{"compound": "tetragonal yttrium vanadium antimonide (Y8V5Sb)", "space_group": "I-4, tetragonal", "method": "ML-r2SCAN meta-GGA", "plasma frequency ωp [eV]": 1.08}
{"compound": "monoclinic Ca8SbGe2", "space_group": "C2/m, monoclinic", "method": "ML-r2SCAN meta-GGA", "plasma frequency ωp [eV]": 1.71}
{"compound": "orthorhombic Ti9Re7Ni2 intermetallic", "space_group": "Cmmm, orthorhombic", "method": "ML-r2SCAN meta-GGA", "plasma frequency ωp [eV]": 4.17}
{"compound": "monoclinic molybdenum silver sulfide (Mo2AgS2)", "space_group": "P2_1/m, monoclinic", "method": "ML-r2SCAN meta-GGA", "plasma frequency ωp [eV]": 2.53}
{"compound": "cubic Ru2ZrAl intermetallic", "space_group": "Fm-3m, cubic", "method": "ML-r2SCAN meta-GGA", "plasma frequency ωp [eV]": 4.69}
{"compound": "triclinic rhodium vanadium arsenide (RhV4As8)", "space_group": "P-1, triclinic", "method": "ML-r2SCAN meta-GGA", "plasma frequency ωp [eV]": 1.49}
{"compound": "La2IrGe", "space_group": "P21/m", "method": "ML-r2SCAN meta-GGA", "plasma frequency ωp [eV]": 2.81}
{"compound": "tetragonal RhPdCu2ZnAl3", "space_group": "P4/nmm, tetragonal", "method": "ML-r2SCAN meta-GGA", "plasma frequency ωp [eV]": 6.04}
{"compound": "monoclinic La6SiP2Se3", "space_group": "C2/m, monoclinic", "method": "ML-r2SCAN+rVV10", "plasma frequency ωp [eV]": 3.47}
{"compound": "TaVSi", "space_group": "P-62m", "method": "ML-r2SCAN meta-GGA", "plasma frequency ωp [eV]": 2.08}
{"compound": "tetragonal palladium scandium oxide (Pd2ScO4)", "space_group": "I4_1/a, tetragonal", "method": "ML-r2SCAN meta-GGA", "plasma frequency ωp [eV]": 2.92}
{"compound": "tetragonal scandium tin sulfide (Sc5Sn4S)", "space_group": "I4/mmm, tetragonal", "method": "ML-r2SCAN+rVV10", "plasma frequency ωp [eV]": 3.17}
{"compound": "LaAuSi2", "space_group": "Cmcm", "method": "ML-r2SCAN meta-GGA", "plasma frequency ωp [eV]": 3.75}
{"compound": "tetragonal Mg2Pd9Zn intermetallic", "space_group": "P4/mmm, tetragonal", "method": "ML-r2SCAN meta-GGA", "plasma frequency ωp [eV]": 5.08}
{"compound": "Ca2MgGaAu8", "space_group": "Imm2", "method": "ML-r2SCAN meta-GGA", "plasma frequency ωp [eV]": 4.89}
{"compound": "tetragonal TaMgAl2 intermetallic", "space_group": "P4/mmm, tetragonal", "method": "ML-r2SCAN meta-GGA", "plasma frequency ωp [eV]": 5.32}